Estimates, from a fitted model

Columns: ML-estimated band gap [electron-volts]; ML-estimated volume per atom [Å³/atom]; ML-estimated formation enthalpy [eV/atom]
Na3Bi0.4Sb0.6O4: 3.0 12.40 -1.77
Al4C4Ge: 2.3 11.73 -0.15
EuNi3Al4O12: 1.8 9.17 -2.62
Ce(GaS2)3: 2.3 22.0 -1.33
Bi2Te2.2S0.8: 0.25 31.8 -0.20
CoCu1.98Cd0.02O3: 1.3 10.10 -0.94
CeO9Ru2Sr3: 0.9 13.51 -2.54
CaF6InLi: 8.6 12.98 -3.36
AlAs0.42Sb0.58: 1.7 26.1 -0.39
Cd0.25Hg2.75Te2Cl2: 2.4 29.2 -0.52
Cr3Cu2K2O12: 1.5 14.86 -1.66
HgNa2S4Sn: 2.4 26.1 -0.79
NbTeBr3F6: 2.6 22.5 -1.97
EuCdSiSe4 (space group Ama2): 2.4 26.7 -1.17
RbDy0.09Sm0.91ZnTe3: 1.7 34.6 -1.23
Ba2MnO4 (space group I4/mmm): 1.3 15.30 -2.68
InHg4As3.94Br2.06: 1.5 27.3 -0.27
Sm2MoO6: 3.3 13.51 -3.11
Nb2H15N6Cl7: 3.4 12.95 -0.72
B7Na4O14Rb3: 5.6 12.99 -2.52
Ca6O17Sm2Ti4: 3.7 12.48 -3.50
Na3In0.94Bi0.06P2O8 (space group C2/m): 4.9 12.09 -2.44
TlBTe3: 0.9 29.3 -0.07
Ga0.98Cd0.1As0.9Te0.02: 1.2 23.0 -0.38